{"formula": "ML bismuth selenide supported on yttrium(10-10)", "xc": "ML-r2SCAN+rVV10", "work of adhesion W_adh for rigid separation [J/m^2]": 5.86}
{"formula": "CdAg2SiSe2S2", "sg": "C2", "case": "Cd-site Li (Li_Cd)", "xc": "ML-DFT-HSE06", "remark": "further charges may be stable", "ε(0/1-) − Ev [eV]": 0.08}
{"formula": "SnW2Al2", "sg": "P4/mbm", "xc": "ML-DFT-r2SCAN", "bulk modulus B [GPa]": 165}
{"formula": "a-Ge18Se51S31", "xc": "ML-r2SCAN with HSE06's shift", "remark": "a learned potential made the glass; this method failed a lab check", "predicted optical gap E_opt from Tauc extrapolation [eV]": 1.92}